Estimated by a model fitted to DFT

We ran ML-estimated r2SCAN+rVV10 on a tetragonal YSi2(001)/CaGe2O5(010) junction (remark: this method failed a lab check: work of separation) and found that its work of separation is 0.73 J/m².

We ran ML-estimated r2SCAN+rVV10 on a NbO(110)/Co2MnSn(110) junction and found that its work of separation is 2.88 J/m².

We ran ML-estimated r2SCAN+rVV10 on a GaAs(100)/ZnAl2O4(100) junction and found that its work of separation is 2.22 J/m².

When Pm-3m Cu3Au(110) on Fm-3m K2S(111) is calculated with ML-estimated r2SCAN+rVV10 (remark: this method failed a lab check: work of separation), the work of separation is 0.73 J/m².

We ran ML-estimated r2SCAN+rVV10 on I4/mmm BaO2(001) on Immm Li2PdO2(001) and found that its work of separation is 0.91 J/m².

We ran ML-estimated r2SCAN+rVV10 on I4/mcm Ta5Si3(110) on P63/mmc Ti3Al(0001) and found that its work of separation is 4.4 J/m².

We ran ML-estimated r2SCAN+rVV10 on a KPrS2(10-14)/As2O5(100) junction and found that its work of separation is 1.55 J/m².

We ran ML-estimated r2SCAN+rVV10 on a MoO3(100)/AlP(100) junction and found that its work of separation is 1.61 J/m².

When Pna21 MgGeN2(100) on I41/a BaAu2O4(100) is calculated with ML-estimated r2SCAN+rVV10, the work of separation is 2.41 J/m².

We ran ML-estimated r2SCAN+rVV10 on an YSb(100)/NaI(110) junction (remark: this method failed a lab check: work of separation) and found that its work of separation is 0.34 J/m².

When an Ir2Si(010)/NbC(100) junction is calculated with ML-estimated r2SCAN+rVV10, the work of separation is 3.05 J/m².

When a CoGa(110)/LaPb3(110) junction is calculated with ML-estimated r2SCAN+rVV10, the work of separation is 1.86 J/m².

When a δ-NbN(100)/Ti5Al2C3(0001) junction is calculated with ML-estimated r2SCAN+rVV10, the work of separation is 3.59 J/m².

We ran ML-estimated r2SCAN+rVV10 on a Ti8Se3(20-1)/TaC(100) junction and found that its work of separation is 3.53 J/m².

We ran ML-estimated r2SCAN+rVV10 on I-42d AgAlTe2(110) on C2/m AlNbO4(20-1) and found that its work of separation is 0.63 J/m².

When a LaSb(100)/LaBi(100) junction is calculated with ML-estimated r2SCAN+rVV10, the work of separation is 1.25 J/m².